Estimated by a model fitted to DFT

1. wurtzite GaN (P63mc), first-neighbour pair formed by one B atom in place of a host Ga atom and La occupying one Ga site: estimated HSE06 (remark: shallow levels aren't counted) +1/0 level, VBM-referenced 0.52 eV
2. cubic Y2O3 (Ia-3), complex of substitutional Ga on the Y site and the V_Y defect at nearest-neighbour separation: ML-predicted HSE06 (remark: shallow levels aren't counted) -1/-3 ionization level above the VBM 1.96 eV